amorphous tellurium-selenium (76 at.% Te and 24 at.% Se) by ML-r2SCAN+D3 (remark: a learned potential made the glass) => predicted gap without tail states 0.88 eV
GaN with an a-Zr₀.₆Ca₀.₄O₁.₆ overlayer by ML-r2SCAN with hybrid band edges (remark: a learned potential made the glass; this method failed a lab check) => conduction band offset (CBO, Zr₀.₆Ca₀.₄O₁.₆ relative to GaN) 1.67 eV
AcCuSb2 [P4/nmm] by ML-r2SCAN+rVV10 => predicted bandgap 0.00 eV
monoclinic NaZn₈Ag₃Mo₄O₂₄ [P2₁/c, No. 14] by ML-HSE06 => predicted bandgap 1.75 eV
rhombohedral Sb₂Te₃(0001) on cubic antiperovskite K₃AuO(110), lattice match 2 by ML-r2SCAN+rVV10 with HSE06 band edges => valence band discontinuity ΔE_v (positive if higher in Sb₂Te₃) -0.02 eV
Bi2CrO6 [Aea2] by ML-r2SCAN => bulk modulus 59 GPa
amorphous cobalt-molybdenum-tungsten (44 at.% Co, 36 at.% Mo and 20 at.% W) by ML-r2SCAN (remark: a learned potential made the glass) => density 11.98 g/cm3
amorphous Al-Zn-B-O (cation ratio Al:Zn:B = 44:41:15) by ML-r2SCAN+rVV10 (remark: a learned potential made the glass) => Young's modulus E 103 GPa
trigonal Hf₃B₃C [P3m1, No. 156] by ML-r2SCAN => predicted bandgap 0.00 eV
Pd(110)/1L SnSe contact by ML-r2SCAN+rVV10 => unrelaxed W_sep 3.11 J m⁻²
SrCoRuO5 [C2/c] by ML-r2SCAN => electron effective mass m* 1.45 mₑ
monoclinic CsZn₂Sb₄P(102̄) surface [Pm, No. 6] by ML-r2SCAN+rVV10 => γ_surf 0.43 J m⁻²